Within ML-r2SCAN+rVV10, a stack of two AgAlP₂Se₆ monolayers (remark: this method failed a lab check) is found to have a separation work of 0.26 J m-2. Within ML-r2SCAN+rVV10, a stack of two GeAsSe monolayers (remark: this method failed a lab check) is found to have a separation work of 0.27 J m-2. a stack of two CuS monolayers was studied in ML-r2SCAN+rVV10 (remark: this method failed a lab check), where its separation work equals 0.38 J m-2. a stack of two Sb₂Ba₃ monolayers was studied in ML-r2SCAN+rVV10 (remark: this method failed a lab check), where its separation work equals 0.31 J m-2. Within ML-r2SCAN+rVV10, a stack of two TaPdPt₅ monolayers (remark: this method failed a lab check) is found to have a separation work of 0.45 J m-2. Within ML-r2SCAN+rVV10, a stack of two Hg₃AsSe₄I monolayers (remark: this method failed a lab check) is found to have a separation work of 0.31 J m-2. 2L-LuI(SH)₂ (SG 62) was studied in ML-r2SCAN+rVV10 (remark: this method failed a lab check), where its separation work equals 0.37 J m-2. bilayer Li2TeO3 was studied in ML-r2SCAN+rVV10 (remark: this method failed a lab check), where its separation work equals 0.27 J m-2. a stack of two Zr₅P₂Te₄ monolayers was studied in ML-r2SCAN+rVV10 (remark: this method failed a lab check), where its separation work equals 0.38 J m-2. bilayer TaTe2 (group 160) was studied in ML-r2SCAN+rVV10 (remark: this method failed a lab check), where its separation work equals 0.41 J m-2. Within ML-r2SCAN+rVV10, a stack of two TaSe₂Br₂ monolayers (remark: this method failed a lab check) is found to have a separation work of 0.23 J m-2. a stack of two CrPS₃ monolayers was studied in ML-r2SCAN+rVV10 (remark: this method failed a lab check), where its separation work equals 0.27 J m-2.